Estimates for ideal, clean interfaces

Compound, Method, Work of separation [J/m²]
scandium nitride (100) [Fm3̄m] covered by terbium nitride (100) [Fm3̄m], ML-estimated r2SCAN+rVV10, 1.16
Fm-3m Rb2SnCl6(100) on Pna21 CdP2(010), ML-estimated r2SCAN+rVV10, 0.36